Calculated results with some random noise added

* hexagonal GaN, interstitial N beside Ge in place of one Ga atom: approximate HSE06 binding energy (positive if they attract) (between neutral defects) 1.81 eV
* diamond (C), single P atom replacing C and a single As atom replacing C side by side: approximate HSE06 (remark: As_C–P_C(-1) has rearranged away from the named sites; the host may rearrange around As_C–P_C(-1)) binding energy of the pair in charge state -1 3.1 eV
* h-BN, nearest-neighbour pair of Mg at a site normally held by B and N at a site normally held by B: approximate HSE06 charge-conserving binding energy for Mg_B(-1) + N_B(0) → Mg_B–N_B(-1) 0.82 eV
* monoclinic HfO2 [P21/c], La_Hf-N_O complex: approximate HSE06 (remark: La_Hf–N_O(+1) has rearranged away from the named sites; the host may rearrange around La_Hf–N_O(+1)) defect-pair binding energy for La_Hf(-1) + N_O(+2) → La_Hf–N_O(+1) 1.01 eV
* α-quartz SiO2, Hf_Si-Mg_Si complex: approximate HSE06 binding energy associated with Hf_Si(0) + Mg_Si(-1) → Hf_Si–Mg_Si(-1) 0.76 eV
* wurtzite AlN [P63mc], N interstitial immediately neighbouring the N interstitial: approximate HSE06 binding energy (positive if they attract) (N_i(+1) + N_i(+1) → N_i–N_i(+2)) 1.77 eV
* 4H-SiC [P63mc], one N atom in place of a host C atom adjacent to a vacant C site: approximate HSE06 binding energy of the +1 complex -0.08 eV
* hexagonal La2O3, Ge-on-La substitution directly beside an empty La lattice site: approximate HSE06 (remark: the host may rearrange around Ge_La–v_La(+1); Ge_La–v_La can rearrange into a lower defect; the host may rearrange around v_La(0)) binding energy with the Fermi level at the host's own trapped hole's level 0.7 eV